Neural-network predictions for real and hypothetical materials (not calculations)

AgAu6 in P4/mmm was studied in ML-r2SCAN meta-GGA, where its plasma frequency equals 8.1 eV. rhombohedral V2AuCo9 in R3m, No. 160 was studied in ML-r2SCAN meta-GGA, where its plasma frequency equals 3.2 eV. Within ML-r2SCAN meta-GGA, Ti2Fe4Co3 in P-3m1 is found to have a plasma frequency of 3.7 eV. Al7V16BAs8 in Pmmm was studied in ML-r2SCAN meta-GGA, where its plasma frequency equals 1.8 eV. Within ML-r2SCAN meta-GGA, NiPd2Pt in C2/m is found to have a plasma frequency of 5.7 eV. Within ML-r2SCAN meta-GGA, Ta3ZnAl3Si2 in P-62m is found to have a plasma frequency of 2.5 eV. Within ML-r2SCAN meta-GGA, La2Mg2N5 in C2/m is found to have a plasma frequency of 2.2 eV. tetragonal CaY5Zn4 in P4/mmm, No. 123 was studied in ML-r2SCAN meta-GGA, where its plasma frequency equals 2.7 eV. ScNi4Pd in C2/m was studied in ML-r2SCAN meta-GGA, where its plasma frequency equals 3.8 eV. Within ML-r2SCAN meta-GGA, tetragonal Y9In4Ga5Ge7Pd3 in P4/nmm, No. 129 is found to have a plasma frequency of 2.6 eV. Pd5ZnAs in P4/mmm was studied in ML-r2SCAN meta-GGA, where its plasma frequency equals 4.8 eV. Within ML-r2SCAN meta-GGA, LaRh2P in P6222 is found to have a plasma frequency of 2.3 eV. Within ML-r2SCAN meta-GGA, Na2ZnGe in P63/mmc is found to have a plasma frequency of 1.4 eV. hexagonal Hf3Rh2Zn3 in P-62m, No. 189 was studied in ML-r2SCAN meta-GGA, where its plasma frequency equals 3.9 eV. tetragonal CrNi5Bi in P4/mmm, No. 123 was studied in ML-r2SCAN meta-GGA, where its plasma frequency equals 3.1 eV. Within ML-r2SCAN meta-GGA, cubic La2MgPd in Fm-3m, No. 225 is found to have a plasma frequency of 3.7 eV.